Cs$_{3}$SbF$_{8}$ in P6$_{3}$mc, No. 186, evaluated at temperature T = 300 K by ML-DFT (r2SCAN) => isotope-pure lattice thermal conductivity (LTC) 0.45 W/(m K)
Si$_{2}$Sn$_{3}$Ge$_{3}$O$_{16}$ in P1, No. 1 by ML-DFT (r2SCAN) => high-frequency relative permittivity 3.34
GaZn$_{4}$Sr$_{5}$ in P4/mmm, No. 123 by ML-DFT (r2SCAN) => predicted E$_{g}$ 0.00 eV
P63/mmc Mg(10-10) on R-3m Ba3P2O8(01-15) by ML-r2SCAN+rVV10 with HSE06 band edges (remark: this method failed a lab check) => barrier height Φ$_{Bn}$ 1.88 eV